monoclinic AlAs₂CsLiRb [C2/m, no. 12] by ML-HSE06+D3 -> estimated VBM–CBM gap 1.8 eV
tetragonal Ag₇CTa₇Ti₅Zr₄ [P4/nmm, no. 129] by ML-r2SCAN -> bulk modulus K 135 GPa
monoclinic F₄₆Nd₂P₆Xe₅ [C2/m, no. 12] by ML-HSE06 (remark: 4f levels left out) -> estimated VBM–CBM gap 5.0 eV
monoclinic Ag₂Pd₂Sc(11-1) [C2/m, no. 12] by ML-r2SCAN -> E_vac − EF 4.1 eV
rhombohedral CsI₆Li₂Y [R3, no. 146] by ML-r²SCAN+rVV10 -> average electron effective mass 4 mₑ
rhombohedral BiNa₂PaS₆ [R3, no. 146] by ML-r2SCAN -> average electron effective mass 4 mₑ
tetragonal Al₆LaPd [P4/mmm, no. 123] by ML-r2SCAN -> heat of formation -0.6 eV/atom
Ba2GaNbO6 [Fm-3m], V on Nb's site, in the growth that favours it most by ML-r²SCAN with HSE06 band edges (remark: further charges may be stable) -> formation energy for EF in the middle of the band gap 1.0 eV
amorphous Ga₀.₈Ge₀.₁₂As₀.₀₈ by ML-r²SCAN+D3 (remark: a learned potential made the glass) -> formation energy per atom (ΔEf) -0.5 eV/atom
LaGaO₃/BaSn₀.₅Hf₀.₅O₃ heterostructure, pseudomorphic on Ba₀.₅Sr₀.₅TiO₃(001) by an ML model of a dielectric-dependent hybrid + SOC (remark: this method failed a lab check) -> valence band offset ΔEv (positive if lower in the second layer) 0.5 eV
orthorhombic AsLa₆Pd₂Sb₄V [Cmcm, no. 63] by ML-r²SCAN+rVV10 -> plasma frequency 1.2 eV
monoclinic AgGaS₃Zn [P2₁, no. 4] by ML-r2SCAN -> hole effective mass mp* 1.2 mₑ
K(110) on BaF2(110) (fluorite structure) by ML-r²SCAN+rVV10 with HSE06 band edges -> n-type Schottky barrier height 1.6 eV
tetragonal GeO₄Pt(110) [I4₁/a, no. 88] by ML-r2SCAN -> ionization potential (IP) 7.2 eV
amorphous Ga₀.₁₆Ge₀.₂₄S₀.₆ by ML-r²SCAN+D3 (remark: a learned potential made the glass) -> formation energy per atom (ΔEf) -0.4 eV/atom
tetragonal GaHg₂LiS₄ [I-4, no. 82], S-on-Hg antisite defect by ML-HSE06 (remark: further charges may be stable) -> acceptor level (0/−) above Ev 1.6 eV
CuS [Pnma] by ML-HSE06+D3 -> estimated VBM–CBM gap 0.0 eV
monolayer MoS₂ channel with an a-Mg₀.₇Sn₀.₃O₁.₃ dielectric by ML-r²SCAN with hybrid band edges (remark: a learned potential made the glass; this method failed a lab check) -> electron barrier height 1.3 eV
Na2CdSnS4 [I-42m], Na migration by the vacancy mechanism, charge: 1, path: the easiest by ML-r²SCAN on a learned potential's paths -> migration energy barrier 0.4 eV
KNbO₃/Ba₀.₅Sr₀.₅Zr₀.₇₅Sn₀.₂₅O₃ heterostructure, pseudomorphic on SrTiO₃(001) by an ML model of a dielectric-dependent hybrid + SOC (remark: this method failed a lab check) -> valence band offset ΔEv (positive if lower in the second layer) 0.3 eV
MgSc2ZnSiS3 [I41/a], Ti on Sc's site by ML-DD-RSH-CAM (remark: further charges may be stable) -> acceptor level (0/−) above Ev 0.8 eV
triclinic GaS₃ScTeZn [P1, no. 1] by ML-r²SCAN+rVV10 -> estimated VBM–CBM gap 1.6 eV
hexagonal Ba₅H₂₅Mg₄Ni₄ [P6₃mc, no. 186] by ML-r2SCAN -> estimated VBM–CBM gap 0.0 eV
monolayer TiS₃/Rh(100) by ML-r²SCAN+rVV10 -> work of adhesion W_adh for rigid separation 3.2 J/m²